Within ML-DFT (r2SCAN), ZrPdCu2 [Cmcm] is found to have a spectral extent of optical hyperbolicity of 0.000 eV. Within ML-r2SCAN+rVV10, CaRh₂Te₄ [Fd3̄m, No. 227] (at 300 K) is found to have a median velocity of the phonons responsible for heat conduction of 1.66 km/s. Within ML-DFT (r2SCAN), V3Ni8Al [P3m1] is found to have a minimum Drude plasma frequency over polarization directions of 1.99 eV. Within ML-DFT (r2SCAN), Ta3VAu4 [Pmmm] is found to have a largest spin magnetic moment in an atom-centered sphere of 1.89 μ_B. Within ML-DD-r2SCANH with spin-orbit coupling, SrMg₂SiTe₄ [I4̄2m, No. 121] is found to have an E_g^dir − E_g (DD-r2SCANH) of 0.129 eV. Within ML-DFT (r2SCAN), Sc₃Pd₄Ga [P4/mmm, No. 123] is found to have a Fermi-level DOS including spin-orbit effects of 0.530 per eV per atom. Within ML-DFT (r2SCAN), a (211)-oriented surface of Gd₃In₅O₁₂ [I4̄3m, No. 217] (from the bulk band edges) is found to have an E_vac − E_CBM of 3.81 eV. Within ML-r2SCAN+rVV10 shifted to the HSE06 gap, RuOCl₂ [Immm, No. 71] is found to have a direct absorption coefficient at 589 nm of 32.4 per μm. Within ML-DFT (r2SCAN), CsLiSeO₃·2H₂O [Cm, No. 8] is found to have a vibrational contribution to the free energy at 100 K of 140.7 meV per atom. Within ML-DFT (r2SCAN), Sc₃ZnAg₂ [P3̄m1, No. 164] is found to have an ε_2^inter(2 eV) of 9.8. Within ML-r2SCAN+rVV10, TlIn₂CuSe₄ [P2₁, No. 4] (at 300 K) is found to have a median heat-carrier lifetime of 7.9 ps. the interface between YTe and c-BN (001) was studied in ML-r2SCAN with HSE06 band edges (remark: this method failed a lab check), where its Φ_Bp equals 2.69 eV. LaCr₂Sn₇ [Cmmm, No. 65] was studied in ML-DFT (r2SCAN), where its cohesive energy including spin-orbit coupling equals 3.36 eV atom⁻¹. YTi₄P₅ [R3̄m, No. 166] was studied in ML-r2SCAN+rVV10, where its DOS at E_F equals 0.475 per eV per atom. BaSc(LaO₃)₂ [R3̄, No. 148] was studied in ML-DFT (r2SCAN), where its universal anisotropy index A^U equals 0.56. Within ML-DFT (r2SCAN), ZnBiF₅ [P1̄, No. 2] (at 300 K) is found to have a coherences' conductivity κ_C as a percentage of total lattice thermal conductivity of 33.6.